None of the values below was calculated or measured; each is a machine-learned estimate of what the named method would yield. Some random noise has been added.

Here the segregation energy (best interface site versus semiconductor bulk, negative values favour pile-up) for one S atom in an interstitial position at an interface site in the V3Rh (relaxed from COD 1538188)/Ge(111) stack (remark: an idealized interface) is given by surrogate r2SCAN as -2.3 eV.
According to surrogate r2SCAN, the interface segregation energy (referenced to the dopant inside the semiconductor, negative if the best interface site attracts it) for the Fe interstitial at an interface site in the Tl/Ge(110) stack (remark: an idealized interface) equals -1.23 eV.
The surrogate r2SCAN number for the segregation energy (negative when the best interface site is more stable than a site inside the semiconductor) of the Ag interstitial at the junction of Cr and Si(111) (remark: an idealized interface) is -2.2 eV.
For a single Bi atom replacing Ge at the interface of Ge(111) with an overlayer of ScGe (remark: an idealized interface), we find the surrogate r2SCAN interfacial segregation energy (energy at the preferred interface site, taking the semiconductor interior as zero) to be about -1.4 eV.
